Estimates for ideal, clean interfaces

According to estimated r2SCAN+rVV10, P21/m TaSe3(001) on F-43m LiZnP(110) (remark: this method failed a lab check: work of separation) has a work of separation per unit area of 0.6 J/m^2.
According to estimated r2SCAN+rVV10, SiO2(110) (I-42d) covered by cubic Pd(100) (remark: this method failed a lab check: work of separation) has a work of separation per unit area of 1.6 J/m^2.
At the estimated r2SCAN+rVV10 level, tetragonal Ba2CaWO6(110) covered by cubic AlAs(100) shows a work of separation per unit area of 1.9 J/m^2.
According to estimated r2SCAN+rVV10, P-3m1 MgBr2(0001) on Pnma MoO3(100) has a work of separation per unit area of 0.2 J/m^2.
At the estimated r2SCAN+rVV10 level, the TiN(001)/PdSi(111) interface (remark: this method has passed no lab check, and failed one on pairs that react) shows an interface separation energy of 1.6 J/m^2.
At the estimated r2SCAN+rVV10 level, orthorhombic BaPd(010) covered by cubic LaRu2(110) shows a work of separation per unit area of 1.7 J/m^2.
According to estimated r2SCAN+rVV10, monoclinic Ca3WO6(001) covered by orthorhombic AgCuS(010) has a work of separation per unit area of 0.9 J/m^2.
At the estimated r2SCAN+rVV10 level, hexagonal Ti2InN(0001) covered by cubic Co2FeAl(111) shows a work of separation per unit area of 4.9 J/m^2.
According to estimated r2SCAN+rVV10, cubic SrO(100) covered by cubic Cu(100) (remark: this method failed a lab check: work of separation) has a work of separation per unit area of 0.9 J/m^2.
According to estimated r2SCAN+rVV10, orthorhombic NaMgF3(001) covered by cubic SrMnO3(110) has a work of separation per unit area of 1.7 J/m^2.
At the estimated r2SCAN+rVV10 level, cubic C(111) covered by orthorhombic TaB(001) (remark: this method failed a lab check: work of separation) shows a work of separation per unit area of 5.9 J/m^2.
At the estimated r2SCAN+rVV10 level, P63/mmc NiSb(10-11) on Fm-3m Rh2P(100) shows a work of separation per unit area of 3.7 J/m^2.
According to estimated r2SCAN+rVV10, cubic YZn(100) covered by tetragonal Ta2B(211) has a work of separation per unit area of 3.4 J/m^2.
At the estimated r2SCAN+rVV10 level, I4/mcm Cr5B3(001) on Pm-3n V3Sb(100) shows a work of separation per unit area of 5.2 J/m^2.
According to estimated r2SCAN+rVV10, Au(001) on TiN(110) (rock salt structure) (remark: this method has passed no lab check, and failed one on pairs that react) has an interface separation energy of 2.3 J/m^2.
At the estimated r2SCAN+rVV10 level, P21/c Co2Al9(101) on P63/mmc Mg(10-10) shows a work of separation per unit area of 2.1 J/m^2.